Formula; Space group; Functional; Result
C12H44Cl12In2N6O4; P-1, no. 2; ML-r2SCAN+rVV10; hole mass 10 m_e
FeH6LiY; F-43m, no. 216; ML-r²SCAN; hole mass 24 m_e
K3TlCr2O8; P-3m1; ML-r²SCAN; hole mass 3.2 m_e
BeNb2O9Ra3; P-3m1, no. 164; ML-r²SCAN; hole mass 2.4 m_e
AuO42Rh2Se12Tl3; P2_1/c, no. 14; ML-r²SCAN; hole mass 15 m_e
IrLi2O10Se2Tl2; P-1, no. 2; ML-r2SCAN+rVV10; hole mass 9 m_e
Al3B4O12Sm; C2/c, no. 15; ML-r²SCAN; hole mass 6 m_e
Cl13Fr2TbTl4; P1, no. 1; ML-r2SCAN+rVV10; hole mass 3 m_e
FGeN; R-3m, no. 166; ML-r²SCAN; hole mass 2.2 m_e
K3Se2Te2V; Fmm2, no. 42; ML-r2SCAN+rVV10; hole mass 0.9 m_e
Cl6InMgRb; P312, no. 149; ML-r2SCAN+rVV10; hole mass 11 m_e
Ba2CdCeO5; Cmc2_1, no. 36; ML-r2SCAN+rVV10; hole mass 2.9 m_e
C8H2O3Br2; P-1, no. 2; ML-r2SCAN+rVV10; hole mass 4 m_e
ordered MgZn0.5Hg1.5Se2O; P-1, no. 2; ML-r2SCAN+rVV10; hole mass 0.8 m_e
Ge3Rb4S14; C2/c, no. 15; ML-r2SCAN+rVV10; hole mass 5 m_e
O14V2W3; P4/nmm, no. 129; ML-r2SCAN+U; hole mass 2.8 m_e
Cl12Ge2K2Tl4V; R3m, no. 160; ML-r2SCAN+U+rVV10; hole mass 8 m_e
AgKNbS4Tl; Fdd2, no. 43; ML-r2SCAN+rVV10, without spin-orbit coupling, averaged at 300 K, over all directions; mean hole mass 1.6 mₑ
AlMnO8W2; P2/c, no. 13; ML-r²SCAN; hole mass 10 m_e
AlB3Ca2H16; P1, no. 1; ML-r²SCAN; hole mass 2.3 m_e
RbCaAsS4; P21/m; ML-r2SCAN+rVV10; hole mass 1.3 m_e
CoCr2OS3; Imm2; ML-r²SCAN; hole mass 1.7 m_e
MgNiSc4O8; C2/m; ML-r2SCAN+U; hole mass 7 m_e
Sc2OsMnO6; R3; ML-r2SCAN+U; hole mass 6 m_e
H8Mn5O12Se; P-1, no. 2; ML-r2SCAN+U; hole mass 15 m_e
Na3AgTe2; R-3c; ML-r2SCAN+rVV10; hole mass 1.1 m_e
Br6Fr2LiY; Fm-3m, no. 225; ML-r2SCAN+rVV10; hole mass 1.6 m_e
HInO; F-43m, no. 216; ML-r²SCAN; hole mass 1.3 m_e
F8SrVZn2; P2/m, no. 10; ML-r2SCAN+U; hole mass 22 m_e
CaMg4O5; R-3m; ML-r²SCAN; hole mass 2.0 m_e
Cl6CrCs2Pb; I4/m, no. 87; ML-r2SCAN+U+rVV10; hole mass 2.7 m_e
BiCa2O6P; Cmc2_1, no. 36; ML-r²SCAN; hole mass 4 m_e